We used a machine-learned model to estimate what the named method would give for every value below; these are not calculations or measurements. Some random noise has been added.

The ML-estimated r2SCAN data give the dopant segregation energy (best interface site relative to the semiconductor interior, negative if the interface is preferred) for the Re/Si (111) interface with the As_Si substitutional defect (remark: an idealized interface) as -0.8 eV.
Estimated dopant segregation energy (best interface site relative to the semiconductor interior, negative if the interface is preferred) for one As atom in place of a host Ge atom at an interface site in the Nb₃Ge/Ge (110) stack (remark: an idealized interface) (ML-estimated r2SCAN): -2.0 eV.
The value we adopt for the ML-estimated r2SCAN interfacial segregation energy (energy at the preferred interface site, taking the semiconductor interior as zero) of one Zr atom in an interstitial position located at the Si (110)/AuSn (relaxed from COD 1510301) boundary (remark: an idealized interface) is -2.2 eV.
For a system consisting of In at a site normally held by Si at the Si (001) face beneath a layer of CuSe₂ (relaxed from COD 4105298) (remark: an idealized interface), the ML-estimated r2SCAN best-site segregation energy is -1.9 eV.
System: an interface between K and Si (001) containing interstitial S (remark: an idealized interface); functional: ML-estimated r2SCAN; energy of segregation (dopant at the optimal interface site minus dopant in the semiconductor): -4.83 eV.
The segregation energy (minimum dopant energy over interface sites minus its energy within the semiconductor) obtained with ML-estimated r2SCAN for F at an interstitial site at the junction of Cu and Si (111) (remark: an idealized interface) is -0.6 eV.
For the interface segregation energy (lowest-energy interface site minus semiconductor bulk site) for interstitial Ta at the Si (001) face beneath a layer of Mo (remark: an idealized interface), the ML-estimated r2SCAN value is about -2.4 eV.
Note on ScSi on Ge (001) with N on a host lattice site at the interface (remark: an idealized interface): segregation energy (minimum dopant energy over interface sites minus its energy within the semiconductor) with ML-estimated r2SCAN is -3.96 eV.
Modelling C at an interstitial site at the interface of SiGe (001) with an overlayer of Pd₂Ge (Fe2P type) (remark: an idealized interface) with ML-estimated r2SCAN, one finds that the segregation energy (minimum dopant energy over interface sites minus its energy within the semiconductor) is -1.76 eV.
The ML-estimated r2SCAN result for the segregation energy (minimum dopant energy over interface sites minus its energy within the semiconductor) of one Mo atom in an interstitial position at the interface that Si (001) forms with AuCu₃ (relaxed from COD 9013496) (remark: an idealized interface) is -1.0 eV.
Q: What is the ML-estimated r2SCAN segregation energy (dopant energy at the best interface site minus that inside the semiconductor) for one Be atom in place of a host Si atom at the buried interface of BaGe₆-covered Si (110) (remark: an idealized interface)? A: -1.4 eV.
The ML-estimated r2SCAN segregation energy (final minus initial energy as the dopant leaves the semiconductor interior for the best interface site) for interstitial Mn at the boundary between Si (110) and a film of Ru (remark: an idealized interface) is -3.4 eV.
Modelling Al on the Si sublattice at the Zr₂Si (relaxed from COD 2310931)/Si (111) interface (remark: an idealized interface) with ML-estimated r2SCAN, one finds that the segregation energy (final minus initial energy as the dopant leaves the semiconductor interior for the best interface site) is -1.42 eV.
With ML-estimated r2SCAN, the segregation energy for an extra vanadium atom between lattice sites sitting between the Rh film and the Si (111) surface (remark: an idealized interface) is -2.3 eV.
Q: What is the ML-estimated r2SCAN interfacial segregation energy for one Fe atom in an interstitial position at the plane of contact between LaGa₂ and Ge (001) (remark: an idealized interface)? A: -1.70 eV.
